Formula	Space group	Method	Bulk elastic modulus [GPa]
Nd3SiN3	P312	ML-DFT (PBEsol)	129
rhodium diphosphide	Pnnm	ML-r2SCAN meta-GGA	182
Rb3Ca6NpAgO11	R3	ML-r2SCAN meta-GGA	80
Ba2P7F	P21/m	ML-r2SCAN meta-GGA	31.5
Na5Ni2Si	Pbam	ML-r2SCAN meta-GGA	21.8
Pt3Ni2Fe2Pa3	C2/m	ML-r2SCAN meta-GGA	168
AgNO3	Cmme	ML-r2SCAN meta-GGA	37.6
Y5Mg5O6	Pnma	ML-r²SCAN+rVV10	84